Neural-network predictions (not simulated directly):

Calculations on Mg2Fe2O5 in R-3 with ML-r2SCAN+U yield a density-of-states mass md* for holes of 7 m0.